Machine-learning estimates, not calculations

Hf0.5Zr0.5O2 in hafnia's polar orthorhombic form, with Hf and Zr in alternate (001) planes, Cu substituting for Zr next to an extra, interstitial H atom / ML-estimated HSE06 / stabilization energy of the pair in Cu_Zr(-2) + H_i(+1) → Cu_Zr–H_i(-1): 1.04 eV
rutile SnO2, In on the Sn site paired with P at a Sn site / ML-predicted HSE06 / binding energy for E_F pinned at mid-gap: 0.68 eV
wurtzite ZnO, missing zinc atom beside zinc on the oxygen site / ML-predicted HSE06 / binding energy associated with Zn_O(+4) + v_Zn(-1) → Zn_O–v_Zn(+3): 5.32 eV
wurtzite GaN, complex of Hf substituting for Ga and a Ga vacancy / estimated HSE06 / binding energy (Fermi level at the valence band's top): -0.31 eV
bulk 2H-MoS2, 1NN complex of La occupying one Mo site with Na at an interstitial site / ML-estimated HSE06 / binding energy of the complex formed via La_Mo(-1) + Na_i(+1) → La_Mo–Na_i(0): 0.44 eV
c-In2O3, interstitial C beside a Ti_In substitution / ML-predicted HSE06 / energy lowering upon pairing, Ti_In(+1) + C_i(+4) → Ti_In–C_i(+5): -0.76 eV
zinc-blende GaSb, Ge on Ga's site next to Mg on Ga's site / ML-estimated HSE06 / binding energy (positive if they attract) (Ge_Ga(+1) + Mg_Ga(-1) → Ge_Ga–Mg_Ga(0)): 0.23 eV
4H-SiC, H_i-Na_i pair / ML-estimated HSE06 / reaction energy gain for H_i(+1) + Na_i(+1) → H_i–Na_i(+2): -0.08 eV
wurtzite AlN, nearest-neighbour pair of Si occupying one Al site and Te occupying one N site / estimated HSE06 / binding energy of the neutral pair: 1.97 eV
bixbyite Y2O3, nearest-neighbor pair of interstitial N and N replacing an O atom / ML-HSE06 / binding energy associated with N_O(0) + N_i(+2) → N_O–N_i(+2): 2.15 eV
alpha-aluminum oxide (R-3c, no. 167), defect pair of a gallium-on-aluminum substitution and an interstitial vanadium atom / surrogate HSE06 / pairing energy for Ga$_{Al}^{-2}$ + vanadium$_{i}^{0}$ -> (Ga$_{Al}$–vanadium$_{i}$)$^{-2}$ (positive = bound): 1.38 eV
Si, substitutional S dopant paired with an interstitial vanadium atom / estimated HSE06 hybrid DFT / association energy (S_Si^• + vanadium_i^• → (S_Si–vanadium_i)^••, positive means attraction): 0.74 eV
cubic BN, complex of F substituting for N and a missing N atom / surrogate HSE06 / complex binding energy, F_N(0) + v_N(+1) → F_N–v_N(+1): 1.43 eV
baddeleyite-type HfO2, complex of Cd at a Hf site and a Mn atom at an interstitial site / surrogate HSE06 / binding energy, neutral complex from neutral partners: 5.61 eV
zinc-blende ZnSe (F-43m), Ta atom occupying a Zn site next to a Na interstitial / surrogate HSE06 / binding energy evaluated at the valence band's top: -0.25 eV
zinc-blende SiGe, boron substituting for silicon next to magnesium substituting for silicon, an ordered alloy / ML-estimated HSE06 / binding energy for all-neutral constituents: 0.31 eV
rutile GeO2, one K atom in an interstitial position directly beside a vacancy on the Ge sublattice / ML-predicted HSE06 / binding energy (positive if they attract) (between neutral defects): 4.24 eV
tetragonal SrTiO3 (I4/mcm), Y_Sr-H_i complex / estimated HSE06 / binding energy (attraction positive) for Y_Sr(+1) + H_i(+1) → Y_Sr–H_i(+2): -0.1 eV
monoclinic ZrO2, Cr at an interstitial site and the F-on-O substitution on neighbouring sites / estimated HSE06 / binding energy of the neutral pair: 0.68 eV
alpha-quartz SiO2 (P3221), nearest-neighbor pair of a Na atom at an interstitial site and substitutional Re on the Si sublattice / ML-HSE06 / E_B (neutral): 2.84 eV
β-Si3N4 (P63/m), complex of an Al_Si substitution and Ga replacing a Si atom / estimated HSE06 / binding energy (positive if they attract) (Fermi level at mid-gap): -0.74 eV
zinc-blende GaP, complex of N on the P site and Sn substituting for Ga / ML-estimated HSE06 / binding energy (attraction positive) for N_P(0) + Sn_Ga(+1) + e⁻ → N_P–Sn_Ga(0): 0.31 eV
zinc-blende GaAs, extra K atom between lattice sites as a nearest neighbour of Li at an interstitial site / ML-predicted HSE06 / binding energy (positive if they attract) (K_i(+1) + Li_i(+1) → K_i–Li_i(+2)): -0.24 eV
germanium, Ag on Ge's site next to interstitial Li / surrogate HSE06 / association energy for Ag_Ge(-2) + Li_i(+1) → Ag_Ge–Li_i(-1): 0.81 eV
hexagonal La2O3, Cu_La-Y_La pair / ML-estimated HSE06 / binding energy (positive if they attract) (Cu_La(-1) + Y_La(0) → Cu_La–Y_La(-1)): 0.17 eV
fluorite CeO2, nearest-neighbour configuration of the K_Ce substitutional defect and a vacancy on the Ce sublattice / estimated HSE06 / complex binding energy for total charge -7: -1.06 eV
fluorite CaF2, Cd on Ca's site next to I on F's site / ML-HSE06 / reaction energy gain for Cd_Ca(0) + I_F(+1) → Cd_Ca–I_F(+1): 0.99 eV
C-type Sc2O3, Fe_i-H_i complex / ML-HSE06 / binding energy (positive if they attract) (Fe_i(+1) + H_i(-1) → Fe_i–H_i(0)): 0.77 eV
diamond (C), Bi on C's site next to Si on C's site / surrogate HSE06 / binding energy for E_F pinned at mid-gap: -1.71 eV
InGaZnO4 (P2/m), Hf occupying one In site paired with the Ca-on-Zn substitution at nearest-neighbour distance, an ordered alloy / ML-predicted HSE06 / binding energy (positive if they attract) (Fermi level at the conduction band's bottom): 0.13 eV